Predictions of a model fitted to DFT for known or invented materials (not first-principles results):

ML-r2SCAN+rVV10 gives Tl2LaNpS4 [P2/m] (remark: without LO-TO splitting) a highest-frequency Γ mode without LO–TO splitting of 261 cm⁻¹.
ML-r2SCAN gives LaCdO (0 0 1) [P4/nmm] a γ_surf of 0.76 J/m^2.
ML-r2SCAN+rVV10 with HSE06 band edges predicts that P4/nmm BiOCl(001) on I-42d ZnSiAs2(110) has a valence band offset (BiOCl relative to ZnSiAs2) of -3.02 eV.
ML-r2SCAN+rVV10 predicts that Cu2PdBiTe [Pm] has a shear modulus of 20.8 GPa.
ML-r2SCAN+U predicts that Mn7(PO4)6 (0 1 0) [P-1] (from the bulk band edges) has an E_vac − E_VBM of 6.21 eV.
ML-HSE06 gives Mg3O2H2 [P21/c] a predicted energy band gap of 5.45 eV.
ML-r2SCAN+rVV10 gives Ti4WSO14 [P-3m1] a CBM effective mass of 1.17 m_e.
ML-r2SCAN+rVV10 predicts that a-TiO2–Ta2O5–B2O3 (65.8 mol% TiO2, 17.4 mol% Ta2O5, 16.8 mol% B2O3) (remark: a learned potential made the glass) has a volumetric mass density of 4.77 g cm⁻³.
ML-r2SCAN predicts that CrNi2Ir22RuW4 [Pmmm] has a B0 of 347 GPa.
ML-r2SCAN gives a-Al0.67La0.33O0.93N0.38 (remark: a learned potential made the glass) an energy of formation (E_form) of -2.69 eV per atom.
ML-r2SCAN+rVV10 predicts that Sr6PN2F3 [C2/m] has a CBM effective mass of 0.44 m_e.
ML-r2SCAN+rVV10 predicts that 2L-Ta3Cl8 (remark: this method failed a lab check) has an energy per unit area required to separate the layers of 0.234 J/m^2.
ML-r2SCAN predicts that YbMgAlSiH3 [P1] has an ion-clamped dielectric constant of 10.1.
ML-r2SCAN+rVV10 gives the (10-12) surface of GeInAs [P63/mmc] a γ_surf of 0.74 J/m^2.
ML-r2SCAN predicts that the (012) surface of C12H17NO5S [P-1] (from the bulk band edges) has an E_vac − E_VBM of 5.94 eV.
ML-r2SCAN+rVV10 gives K4NaLiIn2P4 [Cmm2] a CBM effective mass of 0.215 m_e.
ML-r2SCAN gives Hf59B25Ni16 metallic glass (remark: a learned potential made the glass) a volumetric mass density of 12.46 g cm⁻³.
ML-r2SCAN gives a-SiO2 with a crystalline TaN overlayer (remark: a learned potential made the glass) a rigid work of separation of 0.58 J/m^2.
ML-HSE06 + SOC gives the Si0.59375Ge0.40625/Si heterojunction grown on Ge0.9Sn0.1(001) (remark: this method failed a lab check) a valence band offset (Si0.59375Ge0.40625 relative to Si) of 0.17 eV.
an ML model of a dielectric-dependent hybrid + SOC predicts that the BaZr0.25Ge0.75O3/KTa0.5Nb0.5O3 heterojunction grown on GdScO3(001) (remark: this method failed a lab check) has a conduction band offset (KTa0.5Nb0.5O3 relative to BaZr0.25Ge0.75O3) of -0.65 eV.
ML-r2SCAN predicts that La4Ga6O15 (0 1 0) [Ima2] has an E_vac − E_VBM of 6.12 eV.
ML-r2SCAN+rVV10 with HSE06 band edges gives Co(0001) on SrMoO4(112) an Ec − EF at the interface of 1.02 eV.
ML-r2SCAN+rVV10 gives Pbcn CaNb2O6(010) on P4/nmm Ba2SeTe(001) (remark: this method failed a lab check) a work per unit area to separate the interface into two free surfaces of 0.67 J/m^2.
ML-r2SCAN predicts that Sr2Ga3Si [P-6m2] has a B0 of 53 GPa.